Approximate values: calculated results with some random noise added.

Q: What is the approximate HSE06 E_b for neutral defects (> 0 is attractive) for the hydrogen–fluorine complex (H_i–F_i) in zinc blende Si0.5Ge0.5 (an ordered alloy) (remark: F_i can rearrange into a lower defect)? A: 2.12 eV.
Turning to the carbon–sulfur complex (C_i–S_C) in 4H-silicon carbide (P63mc, no. 186) (remark: S_C–C_i(0) has rearranged away from the named sites), the approximate HSE06 E_b for neutral defects (> 0 is attractive) amounts to about 2.10 eV.
The approximate HSE06 functional places the E_b for neutral defects (> 0 is attractive) for the germanium–gallium complex (Ge_In–Ga_In) in bixbyite indium sesquioxide (Ia-3, no. 206) at 0.1 eV.
At the approximate HSE06 level, the E_b for neutral defects (> 0 is attractive) for the hydrogen–vacancy complex (H_i–V_Sc) in C-type scandium(III) oxide is 4.68 eV.
Result for the gallium–aluminum complex (Ga_Si–Al_Si) in alpha-quartz silicon dioxide (P3221, no. 154), approximate HSE06 level, E_b for neutral defects (> 0 is attractive): about 0.85 eV.
Entry for the vacancy–silicon complex (V_Zr–Si_Zr) in baddeleyite (zirconium oxide) (remark: the host may rearrange around Si_Zr–v_Zr(0); the host may rearrange around v_Zr(0); v_Zr can rearrange into a lower defect): approximate HSE06 E_b for neutral defects (> 0 is attractive) = about 0.53 eV.
Note on the oxygen–arsenic complex (O_i–As_Ge) in diamond-cubic germanium (Fd-3m, no. 227): E_b for neutral defects (> 0 is attractive) with approximate HSE06 is about 0.6 eV.
When the hafnium–fluorine complex (Hf_Y–F_O) in bixbyite yttrium(III) oxide is treated with approximate HSE06, the E_b for neutral defects (> 0 is attractive) is 0.7 eV.
For the lanthanum–germanium complex (La_Zr–Ge_Zr) in baddeleyite (zirconium oxide), approximate HSE06 gives the E_b for neutral defects (> 0 is attractive) as 0.90 eV.
Next is the silicon–fluorine complex (Si_Ga–F_O) in monoclinic gallia, where approximate HSE06 puts the E_b for neutral defects (> 0 is attractive) at -0.3 eV.
The E_b for neutral defects (> 0 is attractive) obtained with approximate HSE06 for the zinc–antimony complex (Zn_Sn–Sb_Sn) in cassiterite (stannic oxide) is 2.85 eV.
